# Properties predicted by machine learning for possibly hypothetical materials (not first-principles results)

Calculations on orthorhombic Sr5(BO3)3Br (C2221) with ML-DFT-r2SCAN (remark: without LO-TO splitting) yield a top zone-centre optical mode of 1318 cm-1. Calculations on the Fe(100)/GaS monolayer junction with ML-r2SCAN+rVV10 yield an energy per unit area to separate the interface into unrelaxed slabs of 2.0 J m-2. With ML-DFT-r2SCAN, we obtain for a neutral nickel vacancy defect in tetragonal Sc6Ni17Ge4Si3 (I4/mmm) (at the Ni-rich extreme) a defect formation enthalpy ΔHf of 0.5 eV. With ML-DFT-PBEsol, we obtain for tetragonal MgPdPtIn (I4/mmm) a shear modulus of 43 GPa.